These calculated values have been blurred a little, so none is exact

[approximate DFT-HSE06] α-quartz SiO₂ (#154), hafnium at the silicon position complexed with carbon at the oxygen position (HfSi–CO) (remark: C_O–Hf_Si(-1) has rearranged away from the named sites): binding energy (positive = bound) for C_O⁻ + Hf_Si⁰ → (C_O-Hf_Si)⁻ = 0.36 eV
[approximate DFT-HSE06] 3C-SiC, hydrogen interstitial complexed with boron at the carbon position (Hᵢ–B_C): binding energy (positive = bound) for neutral pair from neutral constituents = 3.19 eV